{"compound": "Ti16Ga12Ge3Pt4N5", "space_group": "P1, #1", "method": "ML-r2SCAN", "intraband plasma energy at the r2SCAN level [eV]": 1.67}
{"compound": "Zr12TeC4N7", "space_group": "Immm, #71", "method": "ML-r2SCAN", "intraband plasma energy at the r2SCAN level [eV]": 4.12}
{"compound": "Mn6FeRu5", "space_group": "Immm, #71", "method": "ML-r2SCAN", "plasma energy ħω_p [eV]": 3.83}
{"compound": "CrFe6Ga", "space_group": "P21/m, #11", "method": "ML-r2SCAN", "plasma energy ħω_p [eV]": 3.37}
{"compound": "MgAg2Al", "space_group": "P4bm, #100", "method": "ML-r2SCAN", "plasma energy ħω_p [eV]": 7.11}
{"compound": "Ni6ZnAl", "space_group": "P-3m1, #164", "method": "ML-r2SCAN", "plasma energy ħω_p [eV]": 4.50}
{"compound": "ScTi2V2ZnNi2", "space_group": "P-4m2, #115", "method": "ML-r2SCAN", "plasma energy ħω_p [eV]": 1.98}
{"compound": "Y6Ge3SeS2", "space_group": "C2/m", "method": "ML-r2SCAN", "plasma energy ħω_p [eV]": 2.13}
{"compound": "AuSc2Al9", "space_group": "R-3m", "method": "ML-r2SCAN", "plasma energy ħω_p [eV]": 4.22}
{"compound": "InV8O20", "space_group": "Pm, #6", "method": "ML-r2SCAN+U+rVV10", "plasma energy ħω_p [eV]": 0.88}
{"compound": "ordered Bi3SiSe1.5S0.5", "space_group": "C2/m, #12", "method": "ML-r2SCAN", "plasma energy ħω_p [eV]": 3.75}
{"compound": "DyYMg10Ti8", "space_group": "Amm2, #38", "method": "ML-r2SCAN", "plasma energy ħω_p [eV]": 1.68}
{"compound": "Al6Zn2Si4Au9", "space_group": "P2/m, #10", "method": "ML-r2SCAN", "plasma energy ħω_p [eV]": 4.94}
{"compound": "AcGe5", "space_group": "P6/mmm, #191", "method": "ML-r2SCAN, from the Fermi surface", "average unscreened plasma frequency [eV]": 6.83}
{"compound": "Ta2NbNi", "space_group": "P21/m", "method": "ML-r2SCAN", "plasma energy ħω_p [eV]": 4.25}
{"compound": "SrCaPt10", "space_group": "Pmmm", "method": "ML-r2SCAN", "plasma energy ħω_p [eV]": 4.95}
{"compound": "Ge2Nb3B6", "space_group": "Immm, #71", "method": "ML-r2SCAN", "plasma energy ħω_p [eV]": 4.62}
{"compound": "VIn4Ni3Pt5S15", "space_group": "P4/mmm", "method": "ML-r2SCAN", "plasma energy ħω_p [eV]": 1.11}
{"compound": "CaRhZn2", "space_group": "Cmcm, #63", "method": "ML-r2SCAN", "plasma energy ħω_p [eV]": 4.52}
{"compound": "Ti5Ta2Nb", "space_group": "Fmm2, #42", "method": "ML-r2SCAN", "plasma energy ħω_p [eV]": 4.05}
{"compound": "Ca5In7", "space_group": "C2/m, #12", "method": "ML-r2SCAN", "plasma energy ħω_p [eV]": 3.22}
{"compound": "Mn6BeSb2", "space_group": "P-1", "method": "an ML model of the bands' velocities (r2SCAN, with PBEsol's spin-orbit correction)", "intraband plasma energy at the r2SCAN level [eV]": 2.04}
{"compound": "Ni2RuPdGe4", "space_group": "R-3m, #166", "method": "ML-r2SCAN", "plasma energy ħω_p [eV]": 4.71}
{"compound": "YbPdGe", "space_group": "Imm2", "method": "ML-r2SCAN", "plasma energy ħω_p [eV]": 2.72}